Formula & Functional & Specific interfacial energy [J/m²] \\
\hline
HfAl3 on GaAs(110) & ML-r2SCAN & 1.0 \\
Pd5B2 on CdZnTe2(110) & ML-r2SCAN & 0.6 \\
4H-SiC (000-1) contacted by Hf3Si2 & ML-r2SCAN & 1.8 \\
GaN (000-1) contacted by ZrNi2Si2 & ML-r2SCAN & 0.6 \\
InAlAs2 (001) contacted by VNi3 & ML-r2SCAN & 0.9 \\
WC on AlAs(001) & ML-r2SCAN & 2.8 \\
AlSb (001) contacted by Hf4CuSi4 & ML-r2SCAN & 1.0 \\
AlN (0001) contacted by LaSn3 & ML-r2SCAN & 1.3 \\
InAlAs2 (001) contacted by GdSi2 & ML-r2SCAN & -0.4 \\
Mo2N on GaAs(001) & ML-r2SCAN & 1.2 \\
InP (100) contacted by MoAl5 & ML-r2SCAN & 0.9 \\
H-terminated diamond (100) contacted by ScAl3 & ML-r2SCAN & 1.6 \\